Estimates, from a fitted model

Columns: ML-estimated lattice constant a [Å]; ML-estimated formation enthalpy per atom [eV/atom]; ML-estimated thermal conductivity [W/mK]; ML-estimated atomic volume Ω [Å³/atom]
hexagonal Ta₀.₅₉Al₀.₄₁Ge₂ (space group #191) is 4.976 -0.23 21 16.82
CaSb (space group P4/mmm) is 5.469 -1.02 2.1 31.3
tetragonal CoGa₇Pr₂ (space group #139) is 4.262 -0.56 24 18.86
tetragonal Sn₀.₉₇Mn₀.₀₃O₂ (space group #136) is 4.705 -1.99 71 11.77
tetragonal ZnCs₂SiTe₄ (space group #121) is 9.84 -0.78 0.68 38.6
trigonal B₆Dy₇Sn₂₃ (space group #164) is 4.769 -0.42 19 22.3
Cs2TlYF6 (space group Fm-3m) is 9.21 -3.27 0.76 22.1
Cs2MoI6O18 (space group R-3) is 10.56 -0.79 0.9 16.72